## PrHfF7 (space group P2_1)
ML-r²SCAN0 results
remark: without LO-TO splitting
top optical phonon: 654 cm⁻¹

## ScAl3Ag3Ge (space group Cmcm)
ML-DFT-r2SCAN results
energy of formation: -0.20 eV per atom

## ZrNb2Bi (space group P4/nmm), (0 0 1) slab
ML-DFT-r2SCAN results
surface energy: 0.11 J/m²

## In in Cu at 850 K
ML-DFT-r2SCAN results
free energy of segregation to grain boundaries: -0.54 eV

## I4/mcm W2B(211) on P6322 BaAl2O4(0001)
ML-r²SCAN+rVV10 results
remark: this method failed a lab check
work of separation: 1.94 J/m²

## amorphous Si98B2 oxynitride with 35% N
ML-r²SCAN+rVV10 results
remark: a learned potential made the glass
formation energy: -2.17 eV/atom

## C12H12CuN2O8 (space group P-1)
ML-r²SCAN+rVV10 results
hole mass: 19.5 m_e

## CuScSeS (space group C2/m), Vac_{Cu} center, in the growth regime where the defect forms most readily
ML-r²SCAN with HSE06 band edges results
remark: further charges may be stable
formation energy with Fermi level in mid gap: -0.14 eV

## Cs8WAs14O4 (space group C2)
ML-DFT-HSE06 results
predicted band gap: 1.64 eV

## GaNb4Te4Se4 (space group F-43m), (1 1 1) slab
ML-DFT-r2SCAN results
ionization potential: 4.81 eV

## Co in hcp Co at 600 K
ML-DFT-r2SCAN results
free energy of segregation to grain boundaries: -0.10 eV

## glassy Ge29S45Se26
an ML model of a learned potential results
density: 2.91 g/cm³

## C20H22F2CuN2O2 (space group P-1)
ML-r²SCAN+rVV10 results
mean electron mass: 23.2 electron masses

## Zn5SCl4 (space group I-42d), temperature: 300
ML-DFT-r2SCAN results
mean lattice thermal conductivity with one isotope of each element at 300 K by the Boltzmann equation in r2SCAN: 0.90 W/(m K)

## SrNbPd6 (space group Pmm2), (1 0 0) slab
ML-DFT-r2SCAN results
surface energy: 1.28 J/m²

## CaY2AgRu2Al3 (space group Amm2)
ML-DFT-r2SCAN results
energy of formation: -0.45 eV per atom

## glassy Si0.9Zr0.1OxNy (N/(N+O) = 0.17)
ML-r²SCAN+rVV10 results
remark: a learned potential made the glass
formation energy: -2.63 eV/atom

## RhCu7Ga6 (space group P3m1), neutral Vac_{Cu} center, Cu-rich growth conditions
ML-DFT-r2SCAN results
defect formation energy: -0.03 eV

## Pd(111) in contact with Y2SiO5(001)
ML-r²SCAN+rVV10 with HSE06 band edges results
electron barrier: 4.02 eV

## ErPt2 on H-terminated diamond(001)
ML-DFT-r2SCAN results
interface energy: 1.68 J/m²

## Ta3AsS4Br3Cl (space group P1)
ML-DFT-HSE06 results
predicted band gap: 1.57 eV

## a-B20Ni64W16
ML-DFT-r2SCAN results
remark: a learned potential made the glass
formation energy: -0.02 eV/atom

## ZnSe0.6875Te0.3125/Al0.9375Ga0.0625As heterostructure, (001) orientation, at the in-plane lattice constant of GaP
ML-HSE06 + spin-orbit coupling results
remark: this method failed a lab check
hole barrier from the first layer into the second: 0.14 eV

## Ba2BiInSe5 (space group Cmc2_1), Sn_{In} center, in the growth regime where the defect forms most readily
ML-r²SCAN+rVV10 with HSE06 band edges results
remark: further charges may be stable
formation energy with Fermi level in mid gap: 0.09 eV

## YRh2 on Ge(001)
ML-r²SCAN with HSE06 band edges results
remark: this method failed a lab check
electron barrier: 0.37 eV

## MgCuAl2O4 (space group P-3m1), (01-12) slab
ML-DFT-r2SCAN results
ionization potential: 3.57 eV

## Ba2IrPN (space group P4/mmm)
ML-r²SCAN+rVV10 results
plasma frequency: 4.38 eV

## monolayer BiOBr supported on Zr(0001)
ML-r²SCAN+rVV10 results
unrelaxed work of separation: 1.59 J/m²

## BaMg2OsH8 (space group P42/mmc), (001) surface, from the bulk band edges
ML-DFT-HSE06 results
ionization potential: 4.88 eV

## monolayer GaTe on MoSi2(110)
ML-r²SCAN+rVV10 results
unrelaxed work of separation: 0.81 J/m²

## AgTiGe2O7 (space group C2)
ML-DFT-r2SCAN results
remark: without LO-TO splitting
top optical phonon: 891 cm⁻¹

## Fm-3m Au(100) on Imma Zn2SnO4(001) [spinel (100)]
ML-r²SCAN+rVV10 with HSE06 band edges results
remark: this method failed a lab check
electron barrier: 0.71 eV